Task: estimate the ML-DD-RSH-CAM result for a selenium-site vacancy (VSe) in Cd2Mg2O3Se (space group P1, no. 1) (remark: further charges may be stable).
Answer: acceptor ionization energy (0/-) 3.33 eV

Task: estimate the ML-r2SCAN+rVV10 with HSE06 band edges result for a film of Sn(100) on PbO(001) (litharge structure).
Answer: n-SBH 1.00 eV

Q: What does ML-HSE06 give for CuH30C34S2NO4 (space group P4bm, no. 100)?
A: The predicted band gap is 3.01 eV.

Q: What does ML-r2SCAN give for Bi3Mn2PSb4Ti6 (space group C2, no. 5) (remark: without LO-TO splitting)?
A: The maximum zone-center phonon frequency (no LO-TO splitting) is 332 cm-1.

Task: estimate the ML-r2SCAN result for ErS/Si(111), with In segregation.
Answer: interface energy per unit area 0.59 J m-2

Q: What does ML-G0W0 with spin-orbit coupling give for Al6Ba2CaO12 (space group P3, no. 143)?
A: The predicted band gap is 7.15 eV.

Q: What does ML-HSE06 give for Dy2O7Sn2 (space group Fd-3m, no. 227)?
A: The formation energy from the elements is -2.69 eV/atom.

Task: estimate the ML-r2SCAN+rVV10 with HSE06 band edges result for 1L antimonene/NiSi2(111) (remark: this method failed a lab check).
Answer: n-SBH 0.89 eV

Q: What does an ML model of a dielectric-dependent hybrid with spin–orbit coupling give for the YInO3–LaInO3 heterointerface on Ba0.5Sr0.5Zr0.75Sn0.25O3(001) (remark: this method failed a lab check)?
A: The valence band offset of the first layer with respect to the second layer is -0.01 eV.

Task: estimate the ML-r2SCAN result for NaC3O3 (space group Fddd).
Answer: static dielectric constant ε_0 6.05

Q: What does ML-r2SCAN give for MgN4P2 (space group R-3, no. 148)?
A: The static dielectric constant ε_0 is 8.2.

Q: What does ML-r2SCAN give for B3CCu(01-13) (space group P-3m1, no. 164)?
A: The surface formation energy is 1.67 J m-2.

Q: What does ML-r2SCAN+rVV10 give for Na3LaSc2S6 (space group C2/m)?
A: The predicted band gap is 2.31 eV.

Q: What does ML-r2SCAN give for ScSnYb (space group P6_3mc, no. 186)?
A: The modulus of elasticity in shear is 38.7 GPa.

Task: estimate the ML-r2SCAN result for CdCl2H2Sr (space group P4mm, no. 99).
Answer: CBM effective mass 0.44 m_e

Q: What does ML-r2SCAN give for Mg2Ta3Al5Mo3Pt (space group C2/m)?
A: The modulus of elasticity in shear is 85 GPa.

Q: What does ML-r2SCAN give for amorphous SiO2/HfO2 with an oxide layer of 75% Sc and 25% Y (remark: a learned potential made the glass; this method failed a lab check; the HfO2 is largely crystalline)?
A: The gate threshold voltage shift is -0.188 V.

Q: What does ML-r2SCAN give for ZrTiSbAs (space group P63mc)?
A: The Drude plasma energy ħΩ_p is 2.27 eV.

Task: estimate the ML-r2SCAN+rVV10 with HSE06 band edges result for the FeNi3(110)/MoSe2(0001) contact (remark: this method failed a lab check).
Answer: n-SBH 0.56 eV

Q: What does ML-r2SCAN+rVV10 give for a stack of two VNi2Te2 monolayers (remark: this method failed a lab check)?
A: The work of separation is 0.381 J m-2.

Q: What does ML-HSE06 give for O6Si2Sn(11-1) (space group C2/c, no. 15) (from the bulk band edges)?
A: The VBM depth below vacuum is 9.64 eV.

Q: What does ML-r2SCAN give for BiIn5La6 (space group Immm, no. 71)?
A: The predicted band gap is 0.00 eV.

Task: estimate the ML-r2SCAN result for Ba8Ni6PdPt (space group Pmm2, no. 25).
Answer: Drude plasma energy ħΩ_p 1.81 eV

Task: estimate the ML-r2SCAN+rVV10 with HSE06 band edges result for the Ba2OTe(001)/Ca2Nb2O7(110) heterointerface.
Answer: valence band offset of the film with respect to the substrate 1.43 eV